Provenance: each value below was estimated by a machine-learned model emulating the named method, and none was calculated or measured. Some random noise has been added.

Method: ML-estimated r²SCAN+rVV10; property: relaxed separation work; structure: the gold(111)-on-rutile-type tin dioxide (110) interface carrying carbon at 0.67 monolayer coverage (remark: this method failed a lab check: a work of adhesion's change between two substrates); value: 0.4 J m-2.
Estimated relaxed work of separation (cost per unit area of detaching the film, with the impurity on the more favourable face) for lead(111) on Zr-terminated 211 MAX-type zirconium tin carbide (0001) with an amount of zirconium equivalent to 0.57 ML between them (remark: not checked against measurements) (ML-estimated r2SCAN): 2.19 J m-2.
The ML-estimated r²SCAN+rVV10 result for the relaxed separation work (lower of the values for leaving the impurity on the film or on the substrate) of palladium(111) in contact with tugarinovite-type molybdenum dioxide (-101) across an interface containing fluorine at 0.85 monolayer coverage (remark: this method has passed no lab check, and failed one on pairs that react) is 1.9 J m-2.
Within the ML-estimated r²SCAN+rVV10 approximation, the work of adhesion (energy per area to part the interface into relaxed surfaces, leaving the impurity where the energy is lower) for a layer of silver(001) on a substrate of rock salt-type zirconium nitride (001) with sulfur at an areal density of 12.4 nm^-2 sandwiched between them (remark: this method has passed no lab check, and failed one on pairs that react) takes the value about 1.1 J m-2.
Method: ML-estimated r2SCAN; property: impurity-modified work of separation; structure: chromium(110)/MnP-type nickel germanide (210) with chlorine at an areal density of 4.0 nm^-2 between film and substrate (remark: not checked against measurements); value: 1.3 J m-2.
For the relaxed film-substrate work of separation of the lead(111)/B-terminated aluminium diboride-type tantalum diboride (0001) stack with 12.1 atoms/nm² of oxygen between the layers (remark: not checked against measurements), ML-estimated r2SCAN yields about 0.7 J m-2.
The ML-estimated r2SCAN result for the relaxed separation energy per unit area of the lanthanum(111)/Al-terminated 312 MAX-type titanium aluminum carbide 312 (0001) interface after the addition of hydrogen at a dose of 1.1e15 cm^-2 (remark: not checked against measurements) is 1.8 J m-2.
Property: work of separation (relaxed separated slabs minus the joined interface, per unit area, with the impurity on its preferred side); system: the zirconium(0001)/Ti-terminated aluminium diboride-type titanium diboride (0001) boundary decorated with titanium impurities at 1.3e15 cm⁻² (remark: this method has passed no lab check, and failed one on pairs that react); ML-estimated r²SCAN+rVV10 value: 3.9 J m-2.
This section concerns the silver(001)/delafossite-type PdCoO2(01-12) stack with magnesium at 0.70 monolayer coverage between the layers (remark: this method has passed no lab check, and failed one on pairs that react), whose film-substrate work of separation (including relaxation, with the impurity remaining on the surface where it is more stable) in ML-estimated r²SCAN+rVV10 is 2.1 J m-2.
The ML-estimated r2SCAN functional places the relaxed interfacial work of separation for lead(111) in contact with ruthenium diboride-type ruthenium diboride (110) across an interface containing 0.90 ML of fluorine (remark: not checked against measurements) at 0.1 J m-2.
Our ML-estimated r²SCAN+rVV10 estimate of the relaxed film-substrate work of separation for barium(110) on rock salt-type titanium carbide (110) with sulfur at 1.33 monolayer coverage trapped beneath the film (remark: this method has passed no lab check, and failed one on pairs that react) is 0.75 J m-2.
If you need the work of separation for titanium nitride (001) bonded to caesium chloride-type ruthenium monosilicide (110) with 1/2 ML of fluorine in between (remark: this method has passed no lab check, and failed one on pairs that react), ML-estimated r²SCAN+rVV10 gives 0.9 J m-2.
